Neural-network predictions for possibly hypothetical materials (not calculations):

Compound	Symmetry	Case	Theory	Result
V2PdBa(131)	Cmcm, #63	-	ML-RPBE	E_ads(S) from RPBE -2.82 eV
titanium phosphide (TiP)	Fm-3m, #225	(110) surface	ML-RPBE	E_ads(N) from RPBE -0.31 eV
YTaN2	R-3m	(01-18) surface	an ML model of the study of adsorption in HSE06+D4 (starting from r²SCAN's structures)	HSE06+D4 adsorption energy of hydrogen -0.67 eV
BaSrScTaO6	I-4	(103) surface	an ML model of the study of adsorption in HSE06+D4 (starting from r²SCAN's structures)	HSE06+D4 adsorption energy of hydrogen 0.39 eV
Pd4Zn3Ag	I4/mmm	(114) surface	ML-r2SCAN	meta-GGA (r2SCAN) adsorption energy for *F -0.41 eV
Pd4Ti3Ca(001)	Fmmm, #69	-	ML-RPBE	*CO adsorption energy ΔE from RPBE -1.02 eV
MnZr2Mg(104)	P4/mmm, #123	-	ML-RPBE	*OH adsorption energy ΔE from RPBE -1.93 eV
RuNiTa2(110)	Fm-3m, #225	-	ML-BEEF-vdW, on RPBE's structures	BEEF-vdW hydrogen adsorption energy E_ads -0.71 eV